Machine-learning estimates, not calculations

Bi₂Te₃(0001) covered by Lu(10-10) | ML-estimated r2SCAN+rVV10 (remark: this method failed a lab check: work of separation) | interfacial work of separation 2.33 J/m^2
Mg₃NF₃(100) covered by V(100) | ML-estimated r2SCAN+rVV10 (remark: this method failed a lab check: work of separation) | interfacial work of separation 2.61 J/m^2
P-6m2 TaN(10-10) on Fd-3m HfMo2(100) | ML-estimated r2SCAN+rVV10 | interfacial work of separation 3.4 J/m^2
LaZn(110) covered by TiAl(110) | ML-estimated r2SCAN+rVV10 | interfacial work of separation 2.19 J/m^2
La₂O₂S(01-11) covered by Sr₂Si(001) | ML-estimated r2SCAN+rVV10 | interfacial work of separation 0.66 J/m^2
V₂AlC(0001) covered by MgCu₂(111) | ML-estimated r2SCAN+rVV10 | interfacial work of separation 4.35 J/m^2
TaO₂(100) covered by Ag(100) | ML-estimated r2SCAN+rVV10 | interfacial work of separation 0.7 J/m^2
KBr(110) covered by Ca₃SnO(100) | ML-estimated r2SCAN+rVV10 | interfacial work of separation 0.46 J/m^2
Fm-3m NiSi2(110) on Pm-3m SrMg(110) | ML-estimated r2SCAN+rVV10 | interfacial work of separation 1.91 J/m^2
SiS₂(010) covered by CuS₂(110) | ML-estimated r2SCAN+rVV10 (remark: this method failed a lab check: work of separation) | interfacial work of separation 0.21 J/m^2
TaNi₂(112) covered by CoPt(101) | ML-estimated r2SCAN+rVV10 | interfacial work of separation 4.3 J/m^2
La(111)/PbWO₄(001) | ML-estimated r2SCAN+rVV10 (remark: this method failed a lab check: a work of adhesion's change between two substrates) | interfacial work of separation 1.41 J/m^2
Cmcm ZrGe2(010) on Pm-3m LaPb3(100) | ML-estimated r2SCAN+rVV10 | interfacial work of separation 2 J/m^2
F-43m HoNiSb(110) on F-43m ZnS(110) | ML-estimated r2SCAN+rVV10 | interfacial work of separation 1.07 J/m^2
P63/mmc Ru(0001) on Pm-3m LuMg(110) | ML-estimated r2SCAN+rVV10 | interfacial work of separation 3.86 J/m^2
BaF₂(111) covered by Ho(0001) | ML-estimated r2SCAN+rVV10 (remark: this method failed a lab check: work of separation) | interfacial work of separation 0.76 J/m^2